Output of a DFT surrogate.

formula	symmetry	method	P-wave velocity VP [km s⁻¹]
Sc3Pt4Hf2	C2/m	ML-r²SCAN	4.00
SnSbSe4	C2/m	ML-r²SCAN+rVV10	3.04
CaFeV(Ta2O7)2	P1	ML-r²SCAN+U	6.14
Ga3Rh3Sn	R-3m	ML-r²SCAN	4.93